{"compound": "BaBeGeO₄", "space_group": "Cm", "method": "ML-DFT-r2SCAN", "high-frequency dielectric constant ε∞": 3.08}